Estimated by a model fitted to DFT

molybdenite (molybdenum disulfide) (P6$_{3}$/mmc), C on the S site adjacent to Mn at an interstitial site; ML-predicted HSE06; binding energy (n-type limit, E$_{F}$ = E$_{c}$, > 0 is attractive) 1.99 eV
diamond cubic silicon (Fd$\bar{3}$m), Na at an interstitial site adjacent to Na at an interstitial site; ML-predicted HSE06 (remark: shallow levels aren't counted); transition level ε(2+/0) measured from the VBM 0.98 eV
alpha-Al2O3 (R-3c), In on Al's site next to interstitial Li; surrogate HSE06; binding energy ($\mathrm{In_{Al}}^{0}$ + $\mathrm{Li_{i}}^{1-}$ → ($\mathrm{In_{Al}}$-$\mathrm{Li_{i}}$)$^{1-}$, > 0 is attractive) 1.79 eV
zinc-blende silicon carbide, Ag on the Si site adjacent to Fe on the C site; estimated HSE06 (remark: shallow levels aren't counted); transition level ε(2+/1+) measured from the VBM 0.13 eV